Estimated by a model fitted to DFT

Ga1 In1 O4 Zn1 [P2/m, monoclinic], Cd–vacancy defect pair (Cd_{Zn}–V_{Zn}), modeled as an ordered alloy
functional: ML-predicted hybrid DFT (HSE06)
complex binding energy for neutral defects (positive = bound): 0.23 eV